## SrMg6Ga12B2As18 [Pma2]
ML-r2SCAN+rVV10 results
ν: 0.255

## Ge30H35Br3O4 [P1]
ML-r2SCAN+rVV10 results
density: 3.21 g/cm3